Mo$_2$O$_2$(PO$_4$)(P$_2$O$_7$) (No. 2) was studied in ML-r²SCAN+U, where its hole mass equals 7.9 m_e.
a film of GaSe (0001) [P$\bar{6}$m2] on CsS (010) [Immm] was studied in ML-r²SCAN+rVV10 with HSE06 band edges, where its valence offset (film less substrate) equals -0.84 eV.